## Fe$_{2}$Ti$_{3}$Zn$_{3}$ (#71)
ML-r2SCAN meta-GGA results
cohesive energy: 3.65 eV/atom

## Al$_{6}$Os$_{4}$SiZn (#3)
ML-DD-r2SCANH with spin-orbit coupling results
excess of the least direct gap over the band gap by DD-r2SCANH: 0.273 eV

## As$_{2}$La$_{2}$Pt (#12)
ML-r2SCAN meta-GGA results
sunlight absorbed by an opaque piece: 57.6 %

## FeIn2Hf2S6 (C2/m), (130) surface, from the bulk band edges
ML-r2SCAN meta-GGA results
electron affinity: 3.73 eV

## CdNi$_{3}$P$_{4}$Y$_{2}$ (#115)
ML-r2SCAN meta-GGA results
elastic constant (C11): 187 GPa

## BiKTe$_{2}$ (#2)
ML-r2SCAN shifted to the HSE06 gap + SOC results
refractive index at long wavelengths: 3.47

## Re$_{2}$Zn (#139)
ML-r2SCAN meta-GGA results
interband ε2 (5 eV): 14.9

## La4Os12Ir3As49 (R-3)
ML-HSE06 hybrid DFT results
refractive index: 4.29